# Properties predicted by machine learning (not first-principles results)

Within ML-hybrid DFT (HSE06), N replacing Te (N_Te) in LiMg2Al2PTe4 (C2) (remark: further charges may be stable) is found to have an acceptor ionization energy (0/-) of 0.33 eV.
Within ML-DFT (r2SCAN), the (2 1 0) surface of Cu4TiS4 (P-43m) is found to have a r²SCAN ΔE_ads(O) of 0.89 eV.